Rough figures, taken from calculations and perturbed at random.

Next is N on O's site next to Ti on Hf's site in HfO2 (Pca21), where approximate HSE06 puts the metastable trap level E$_{t}$ − E$_{v}$ (3+/2+) at 2.1 eV.
According to approximate PBE0, the trap level E$_{t}$ − E$_{v}$ (+/0) for the zinc-tantalum pair (Zn$_{\mathrm{Sn}}$–Ta$_{\mathrm{Sn}}$) in rutile tin dioxide (P4$_{2}$/mnm, no. 136) equals about 0.7 eV.
At the approximate r2SCAN+rVV10 with HSE06 band edges level, the VBO (ZrNCl relative to LaOI) for LaOI on ZrNCl (remark: this method failed a lab check: barrier for holes) is about -0.1 eV.
Next is a bilayer with Sb$_{2}$Te$_{2}$Se on top of In2Se3-tet (remark: this method failed a lab check: barrier for holes), where approximate r2SCAN+rVV10 with HSE06 band edges puts the VBO (In$_{2}$Se$_{3}$-tet relative to Sb$_{2}$Te$_{2}$Se) at -0.6 eV.
This section concerns I4/m Ti5Te4(100) on Im-3m Cr(110), whose work of separation W$_{sep}$ in approximate r2SCAN+rVV10 is 1.85 J/m^2.
We consider Hf on Si's site next to interstitial Cu in alpha-quartz SiO2 (P3221) (remark: the host may rearrange around Hf_Si–Cu_i(-1)), for which the approximate PBE0 trap level E$_{t}$ − E$_{v}$ (+/-) is about 6.18 eV.
For the vacancy-yttrium pair (V$_{\mathrm{N}}$–Y$_{\mathrm{Al}}$) in aluminum nitride, the approximate HSE06 trap depth E$_{c}$ − E$_{t}$ (3+/2+) is 4.79 eV.
According to approximate r2SCAN+rVV10 with HSE06 band edges, the n-SBH for In (101)/Mg-terminated KMgF$_{3}$ (001) equals 4.5 eV.
Next is the vacancy-nitrogen pair (V$_{\mathrm{O}}$–N$_{\mathrm{O}}$) in hafnium oxide (Pca2$_{1}$, no. 29) (remark: N_O–v_O(+6) may not be converged; a level of N_O–v_O may be missing), where approximate HSE06 puts the binding energy (N$_{\mathrm{O}}$ (q = +4) + V$_{\mathrm{O}}$ (q = +2) -> (N$_{\mathrm{O}}$–V$_{\mathrm{O}}$) (q = +6), positive = bound) at about -0.87 eV.
For Cu Σ11(113) GB + S_i (site 2) + O_Cu (tight site) in a ×2 cell, the segregation energy normalized by the number of defects expected from approximate r2SCAN (Ansatz, on a learned potential's structure, coarse mesh) is -0.04 eV.
For the binding energy (Ga$_{\mathrm{Al}}$ (q = 0) + N$_{\mathrm{O}}$ (q = +2) -> (Ga$_{\mathrm{Al}}$–N$_{\mathrm{O}}$) (q = +2), positive = bound) of the nitrogen-gallium pair (N$_{\mathrm{O}}$–Ga$_{\mathrm{Al}}$) in α-alumina, approximate PBE0 yields -0.03 eV.
Result for the vacancy-calcium pair (V$_{\mathrm{O}}$–Ca$_{\mathrm{Al}}$) in alpha-alumina, approximate r²SCAN level, trap level E$_{t}$ − E$_{v}$ (2+/+): 0.05 eV.
Approximate HSE06 + SOC puts the CBO (ZnTe relative to Zn$_{0.8125}$Mg$_{0.1875}$Te) for the junction between Zn$_{x}$Mg$_{1-x}$Te (x = 0.8125) and ZnTe on a (110) ZnTe substrate at about 0.2 eV.
The value we adopt for the approximate PBE0 trap level E$_{t}$ − E$_{v}$ (+/0) of La on Hf's site next to interstitial Li in monoclinic HfO2 (P21/c) is 1.0 eV.
For the VBO (CdI$_{2}$ relative to LaOBr) for a bilayer with LaOBr on top of CdI$_{2}$ (remark: this method failed a lab check: barrier for holes), the approximate r2SCAN+rVV10 with HSE06 band edges value is about 1.2 eV.
Next is Sn for Si in plane 1 (site 2, with 3 Ti and 3 Si as neighbours) at a contact of amorphous Ti0.50Si0.50 on Si, sample 23, where approximate r2SCAN (VASP, relaxed) puts the electron SBH shift at 0.0 eV.
